These calculated values have been blurred a little, so none is exact

We ran approximate HSE06 on the N_i defect paired with substitutional Sc on the Al site at nearest-neighbour distance in wurtzite AlN in P63mc and found that its energy of the +1/0 transition below the conduction band bottom is 3.65 eV.
We ran approximate HSE06 on the nearest-neighbour configuration of an extra H atom between lattice sites and Si substituting for Al in cubic AlAs and found that its +2/0 transition level relative to the CBM (downward) is 1.9 eV.
When the Cl_C-Sc_Si complex in 4H-SiC is calculated with approximate HSE06, the -1/-2 transition level relative to the CBM (downward) is -0.43 eV.
When C at an O site paired with W substituting for Hf in Hf0.5Zr0.5O2 in hafnia's polar orthorhombic form, with Hf and Zr in alternate (001) planes is calculated with approximate HSE06, the energy of the 0/-1 transition below the conduction band bottom is 1.89 eV.
When La on Hf's site next to interstitial Li in monoclinic HfO2 is calculated with approximate HSE06, the distance of the +1/0 level below the conduction band is 5.04 eV.
When a vacant Al site paired with a vacancy on the O sublattice at nearest-neighbour distance in α-Al2O3 in R-3c is calculated with approximate HSE06 (remark: the host may rearrange around v_Al–v_O(+2)), the +2/+1 transition level relative to the CBM (downward) is 7.31 eV.
When the V_Ga-H_i pair in hexagonal GaN is calculated with approximate HSE06, the charge transition level (-1/-2) below the conduction band minimum is 1.43 eV.
We ran approximate HSE06 on a S_P substitution paired with a vacant Ga site in zinc-blende GaP and found that its depth of the 0/-1 level below the CBM is 1.47 eV.
When the N_O-V_O pair in zircon (ZrSiO4) is calculated with approximate HSE06 (remark: N_O–v_O(+1) has rearranged away from the named sites), the ε(+2/+1) measured down from the conduction band edge is 5.22 eV.
We ran approximate HSE06 on the 1NN complex of the Y vacancy with the Ge_Y substitutional defect in bixbyite Y2O3 (remark: Ge_Y–v_Y(-4) may not be converged) and found that its CBM-referenced depth of ε(-2/-4) is 1.1 eV.
We ran approximate HSE06 on a single N atom replacing O with N on the O sublattice as its nearest neighbour in α-quartz SiO2 (remark: the host may rearrange around N_O–N_O(0); N_O–N_O(0) may not be converged) and found that its depth of the 0/-1 level below the CBM is 4 eV.